Approximate values from a learned model for known or invented materials.

Mn4Ga3Al17 (P321); ML-DFT (r2SCAN); modulus of rigidity 69 GPa
SrAgC2O6 (#198); ML-DFT (r2SCAN) (remark: without LO-TO splitting); maximum zone-center phonon frequency (no LO-TO splitting) 1506 cm-1
ZrNi2O (#44); ML-DFT (r2SCAN); bulk modulus B 186 GPa
SnIn2O4 (#19); ML-r²SCAN+rVV10; modulus of rigidity 38 GPa
RbTlZrBr6 (P-31c); ML-r²SCAN+rVV10; effective mass of electrons 8 mₑ
crystalline V3TaN4 on top of Al2O3, with 4.5 O/nm² at the interface; ML-DFT (r2SCAN) (remark: a learned potential made the glass); ideal work of separation with unrelaxed surfaces 3.0 J m⁻²
(210)-oriented simple cubic barium bismuthate surface; ML-DFT (r2SCAN); surface energy σ 0.6 J m⁻²
(101)-oriented molybdenum monoxide surface (#141); ML-DFT (r2SCAN); surface energy σ 1.3 J m⁻²
UTl2NaS4 (#10); ML-r²SCAN+rVV10; valence-band hole effective mass 1.1 mₑ
Al2Y5Te (#140); ML-PBEsol+SOC; resistivity ρ at 300 K 139 uOhm cm
interface between Mo3Ga and GaN(0001); ML-DFT (r2SCAN); specific interface energy γi 2.0 J m⁻²
SnAuAg (#139), single Au ↔ Ag site swap, charge: 0; ML-DFT (r2SCAN); ΔE for site exchange of a nearby atom pair 0.3 eV
InTa12O33 (#5); ML-DFT (r2SCAN); enthalpy of formation -2.9 eV/atom
barium molybdate (#15); ML-DFT (r2SCAN); high-frequency dielectric constant ε∞ (r2SCAN) 3.4
Li3Ga3SiGeTe9 (C2/c), Te vacancy; ML-hybrid DFT (HSE06) (remark: further charges may be stable); charge-state transition level (0/-1) referenced to the VBM 1.1 eV
Sc4Ni5Mg10O21 (#42); ML-r²SCAN+U and HSE06; optical dielectric constant 3.7